Surrogate-model predictions

| Compound | Method | Remark | Result |
|---|---|---|---|
| I41md NbAs(101) on P6/mmm VB2(10-11) | ML-r²SCAN+rVV10 | - | work of interfacial separation 2.5 J/m² |
| Fm-3m LaSe(100) on P42/mcm AgTaF6(001) | ML-r²SCAN+rVV10 | this method failed a lab check: work of separation | work of interfacial separation 1.17 J/m² |
| I4/m Ti4O5(001) on F-43m BAs(110) | ML-r²SCAN+rVV10 | this method failed a lab check: work of separation | work of interfacial separation 1.77 J/m² |
| TiNiSn(110) covered by Lu2Ti2O7(110) | ML-r²SCAN+rVV10 | - | work of interfacial separation 1.39 J/m² |
| Ga(010) on SrMoO4(001) (scheelite structure) | ML-r²SCAN+rVV10 | this method failed a lab check: a work of adhesion's change between two substrates | work of separation (WoS) 0.33 J/m² |
| Ag2GeS3(100) covered by Ta2C(10-10) | ML-r²SCAN+rVV10 | this method failed a lab check: work of separation | work of interfacial separation 2.86 J/m² |
| Ba3In2O6(001) covered by TaBO4(110) | ML-r²SCAN+rVV10 | - | work of interfacial separation 1 J/m² |
| Pm-3m CoAl(111) on Pm-3n V3Ge(111) | ML-r²SCAN+rVV10 | - | work of interfacial separation 6.09 J/m² |
| AgI(110) covered by KCl(110) | ML-r²SCAN+rVV10 | - | work of interfacial separation 0.43 J/m² |
| KDyS2(10-14) covered by Nb3Pt(110) | ML-r²SCAN+rVV10 | this method failed a lab check: work of separation | work of interfacial separation 1.78 J/m² |
| RbIO3(11-20) covered by NiSb2(101) | ML-r²SCAN+rVV10 | this method failed a lab check: work of separation | work of interfacial separation 0.37 J/m² |
| TaNi3(010) covered by VTc(110) | ML-r²SCAN+rVV10 | - | work of interfacial separation 5.3 J/m² |
| V(110) on Ta-ended Ta2AlC(0001) (211 MAX structure) | ML-r²SCAN+rVV10 | this method has passed no lab check, and failed one on pairs that react | work of separation (WoS) 5.24 J/m² |
| SiO2(101) [I-42d] covered by BaMoO3(111) | ML-r²SCAN+rVV10 | this method failed a lab check: work of separation | work of interfacial separation 2.68 J/m² |
| AlB2-type YSi2(10-10) covered by Hf5Ge3(0001) | ML-r²SCAN+rVV10 | - | work of interfacial separation 2.93 J/m² |
| CaCd2As2(0001) covered by Ir(110) | ML-r²SCAN+rVV10 | this method failed a lab check: work of separation | work of interfacial separation 2.74 J/m² |
| Li2O(111) covered by SrZnO2(100) | ML-r²SCAN+rVV10 | - | work of interfacial separation 0.86 J/m² |
| Pt(110) covered by Zr3Te(101) | ML-r²SCAN+rVV10 | - | work of interfacial separation 5.06 J/m² |
| P6322 Ni3N(0001) on Fm-3m Pd(100) | ML-r²SCAN+rVV10 | - | work of interfacial separation 3.97 J/m² |
| FeNi3(111) covered by TaAs(001) | ML-r²SCAN+rVV10 | - | work of interfacial separation 4.71 J/m² |
| interface between CuZn(110) and CeO2(111) (fluorite structure) | ML-r²SCAN+rVV10 | this method failed a lab check: a work of adhesion's change between two substrates | work of separation (WoS) 1.28 J/m² |
| Ge(110) covered by TaS2(0001) | ML-r²SCAN+rVV10 | this method failed a lab check: work of separation | work of interfacial separation 0.76 J/m² |
| Zr3AlN(010) covered by YbIn(111) | ML-r²SCAN+rVV10 | - | work of interfacial separation 2.93 J/m² |
| SrMg2As2(10-11) covered by Ta2AlC(0001) | ML-r²SCAN+rVV10 | this method failed a lab check: work of separation | work of interfacial separation 1.74 J/m² |